Estimates from a network trained on simulations for possibly hypothetical materials.

Formula; Symmetry; System; Functional; Remark; Result
GeSb2; P-421m; -; ML-r²SCAN; -; formation energy 0.10 eV/atom
crystalline Os3Nb on an Al2O3 substrate, with 2 interfacial O atoms per nm²; -; -; ML-r²SCAN; a learned potential made the glass; unrelaxed work of separation 2.17 J/m²
PbSnO3–SrSn0.25Hf0.75O3 heterointerface, (001) orientation, at the in-plane lattice constant of KTaO3; -; -; an ML model of a dielectric-dependent hybrid with spin–orbit coupling; this method failed a lab check; hole barrier from the first layer into the second 1.03 eV
BiCuF6; C2/m, No. 12; (113)-oriented surface, from the bulk band edges; ML-HSE; -; ionization energy 9.38 eV
TiGaCuO3F4; Cc; -; ML-r²SCAN+U; -; bulk modulus 130 GPa
ML MoSSe (Se side down) contacted by Al(111); -; -; ML-r²SCAN+rVV10 with HSE06 band edges; this method failed a lab check; electron barrier 0.68 eV
bilayer Hf2S5; -; -; ML-r²SCAN+rVV10; this method failed a lab check; work of separation 0.323 J/m²
Ca6Ag8Sn3Te9S; Amm2, No. 38; -; ML-r²SCAN+rVV10; without LO-TO splitting; highest zone-center phonon frequency 245 cm-1
WCuCa2; P2_1, No. 4; -; ML-r²SCAN; -; estimated band gap 0.00 eV
Cu3Be2O5; P4_2/mmc, No. 131; -; ML-r²SCAN+U; -; bulk modulus 177 GPa
Bi2O3(−101) with a Bi(0001) overlayer; -; -; ML-r²SCAN+rVV10 with HSE06 band edges; -; electron barrier 1.67 eV
C18H4Cl4As4S4; P-1; -; ML-r²SCAN+rVV10; -; hole mass 3.14 m_e
corundum-type Al2O3(0001) with a NiAl(110) overlayer; -; -; ML-r²SCAN+rVV10 with HSE06 band edges; -; electron barrier 4.75 eV
Mg3Cd2In10Hg3Au2; Pmm2, No. 25; -; ML-r²SCAN+rVV10; -; estimated band gap 0.00 eV
YAgAu; P4/nmm; -; ML-r²SCAN+rVV10; -; shear modulus 36.7 GPa
Na10GdPu2BO15; R-3, No. 148; -; ML-r²SCAN; -; electronic permittivity 3.47
Ca3La3Zr2Al3O16; Cm; -; ML-r²SCAN; -; formation energy -3.56 eV/atom
film of rhombohedral RbNdS2(0001) on tetragonal Bi2O2Se(101); -; -; ML-r²SCAN+rVV10 with HSE06 band edges; 4f levels left out; valence offset (film less substrate) 0.61 eV
LiIn4AlS8; P4_2nm, No. 102; -; ML-r²SCAN; -; static dielectric constant 11.4
amorphous Bi33Al7.7O55.7N3.6; -; -; ML-r²SCAN; a learned potential made the glass; static dielectric constant 22.6
TiO2-terminated SrTiO3(001) with an Au(111) overlayer; -; -; ML-r²SCAN+rVV10; this method failed a lab check; work of separation 0.84 J/m²
Li6Cu2SiSn6Se12; Pbca; -; ML-r²SCAN; -; mean linear thermal expansion at 300 K 21.4 ppm/K
Ga0.6875Al0.3125P–Ge heterointerface, (001) orientation, at the in-plane lattice constant of Al0.125Ga0.875As; -; -; ML-HSE06 with spin–orbit coupling; this method failed a lab check; electron barrier from the first layer into the second 0.11 eV
Hg0.0625Zn0.125Cd0.8125S0.5Se0.1875Te0.3125–Mg0.1875Cd0.8125Se heterointerface, (001) orientation, at the in-plane lattice constant of InAs0.9375Sb0.0625; -; -; ML-HSE06 with spin–orbit coupling; this method failed a lab check; hole barrier from the first layer into the second 0.39 eV